These calculated values have been blurred a little, so none is exact

crystal & symmetry & system & functional & remark & migration enthalpy (in all three dimensions) [eV] \\
\hline
BN & F-43m & F_i with charge +1, zinc-blende & approximate HSE06 & r2SCAN's barrier changed by +0.38 eV from the smaller supercell to the larger, so it may not be converged in the cell's size & 2.45 \\